Estimated by a model fitted to DFT

monoclinic BaBiO3(10-1) deposited on monoclinic YTaO4(010) / ML-predicted r²SCAN+rVV10 / work of separation W_sep: 1 J/m^2
α-BaCu2Se2(100) deposited on B1 LiF(100) / ML-predicted r²SCAN+rVV10 / work of separation W_sep: 0.41 J/m^2